According to ML-r²SCAN, Ni alloyed with Y (T = 750 K) has a Gibbs energy of GB segregation of -1.68 eV. At the ML-r²SCAN level, Cu alloyed with O (T = 700 K) shows a Gibbs energy of GB segregation of -0.82 eV. According to ML-r²SCAN, Mn in Ag at 750 K has a Gibbs energy of GB segregation of -0.01 eV. At the ML-r²SCAN level, B in Rh at 600 K shows a Gibbs energy of GB segregation of -1.18 eV.